Rough figures, taken from calculations and perturbed at random

formula	symmetry	system	functional	remark	binding energy at E_F = the host's own trapped hole's level [eV]
monoclinic HfO2	P21/c	C_O-C_O pair	approximate HSE06	C_O–C_O(+8) may not be converged; the host may rearrange around C_O–C_O(+8); the host may rearrange around C_O(+6); C_O(+6) may not be converged; a level of C_O–C_O may be missing	-10.15